formula	space group	method	result
PdNa2F6	No. 136	ML-r2SCAN+U shifted to the HSE06 gap	refractive index at 589 nm (across c) 1.6
HfNdGe	No. 129	ML-r²SCAN	colour CIELAB (L*) 74